A fitted model's guesses for known or invented materials

[ML-r2SCAN+rVV10] BL Zr3Se2 (remark: this method failed a lab check): energy per unit area required to separate the layers = 0.451 J m⁻²
[ML-r²SCAN] Ag3Ta3Te2Se4S9(510) (space group C222), from the bulk band edges: E_vac − E_VBM = 5.41 eV
[ML-r²SCAN] amorphous Si-doped ZrO2 (16 cation % Si) (remark: a learned potential made the glass): low-frequency dielectric constant = 19.9
[ML-r2SCAN with HSE06 band edges] LuTaO4 (space group C2/c), interstitial H, in the growth that favours it most (remark: further charges may be stable): midgap formation energy = 1.03 eV
[an ML model of a dielectric-dependent hybrid + spin-orbit coupling] PbHf0.75Ti0.25O3/NaSbO3 interface grown on Ba0.5Pb0.5Sn0.5Ti0.5O3(001) (remark: this method failed a lab check): band offset VBM(PbHf0.75Ti0.25O3) − VBM(NaSbO3) = 1.41 eV
[an ML model of a dielectric-dependent hybrid + spin-orbit coupling] β-(In0.125Ga0.875)2O3/β-Al0.5In0.5GaO3 interface grown on β-Ga2O3(−201) (remark: this method failed a lab check): band offset VBM(β-In0.25Ga1.75O3) − VBM(β-Al0.5In0.5GaO3) = -0.27 eV
[ML-r2SCAN+U and HSE06] FeInGaF6 (space group C2): static relative permittivity = 13.1
[ML-r2SCAN+rVV10 with HSE06 band edges] Cu(111) on an YF3(001) substrate: φ_Bn = 4.50 eV
[ML-HSE06 + spin-orbit coupling] In0.5Al0.5As0.75Sb0.25/In0.25Al0.75As0.625Sb0.375 interface grown on In0.875Ga0.125As(001) (remark: this method failed a lab check): band offset CBM(In0.25Al0.75As0.625Sb0.375) − CBM(In0.5Al0.5As0.75Sb0.25) = 0.41 eV
[ML-r2SCAN+rVV10 with HSE06 band edges] ZnHg7Te8 (space group F-43m), interstitial mercury (Hg_i), in the growth that favours it most (remark: further charges may be stable): midgap formation energy = 0.68 eV
[ML-r2SCAN+U+rVV10] Sr2MoO6(010) (space group Cc): E_vac − E_VBM = 5.41 eV
[ML-r²SCAN] Li3YAl2O6 (space group P2_1/c): electron effective mass m* = 0.54 m_e
[ML-HSE] AlInSb2(110) (space group I-42d), from the bulk band edges: E_vac − E_VBM = 5.02 eV
[ML-r2SCAN and r2SCAN+rVV10] Al2SrSe4 (space group C2/c): electronic dielectric constant = 4.92
[ML-r²SCAN] TeCdIn (space group Pmmm): predicted band-gap energy = 0.00 eV
[ML-r2SCAN+rVV10] Al(110)/1L-HfS2 junction: unrelaxed interfacial cleavage energy = 0.73 J m⁻²
[ML-r2SCAN+rVV10] RbFrS (space group P-62m), at 300 K: lattice contribution to thermal conductivity in the isotopically pure limit = 0.69 W/mK
[ML-HSE] Yb4LiKF14(01-11) (space group P-3c1), from the bulk band edges: E_vac − E_VBM = 9.40 eV
[ML-r2SCAN+rVV10] amorphous Zn87Zr13 oxide (remark: a learned potential made the glass): E-modulus = 94 GPa
[ML-r²SCAN] V3Ir/CdTe(110) stack: interface energy E_int = 1.62 J m⁻²
[ML-r²SCAN] HfZnF6 (space group Fm-3m): electronic dielectric constant = 2.08
[ML-r²SCAN] Ag alloyed with K (T = 600 K): Gibbs free energy of grain boundary segregation = -0.82 eV
[ML-r²SCAN] Cr32O9As27(10-10) (space group P31m): specific surface energy = 1.02 J m⁻²
[ML-r²SCAN] LaSe2Rh3 (space group P4/mmm): bulk modulus B = 125 GPa
[ML-r²SCAN] Y3Co4Cr (space group I4/mmm): bulk modulus B = 87 GPa
[ML-HSE] GaBiNiF6(0001) (space group P312), from the bulk band edges: E_vac − E_VBM = 6.59 eV
[ML-r2SCAN+rVV10] Bi3Ca8Se3 (space group C2): predicted band-gap energy = 0.00 eV
[ML-r²SCAN] bcc Cr, dilute W dopant: heat of solution ΔH_sol from the pure element = 0.78 eV
[ML-r2SCAN with HSE06 band edges] InZn2AgTe4 (space group P2_1/c), zinc monovacancy (V_Zn), in the growth that favours it most (remark: further charges may be stable): midgap formation energy = 0.37 eV
[ML-r2SCAN+rVV10] amorphous Fe68H24Nb8 at 2.270 g/cm³ (remark: a learned potential made the glass): E-modulus = 171 GPa
[ML-HSE] a-Te-As-Si-Sb (33 at.% As, 12 at.% Si and 7 at.% Sb, balance Te) (remark: a learned potential made the glass): predicted E_g excluding tail states = 1.49 eV
[ML-HSE06 + spin-orbit coupling] AlAsSb (Sb fraction 0.625)/InAs0.1875P0.625Sb0.1875 interface grown on AlAs0.25Sb0.75(001) (remark: this method failed a lab check): band offset CBM(InAs0.1875P0.625Sb0.1875) − CBM(AlAs0.375Sb0.625) = -0.85 eV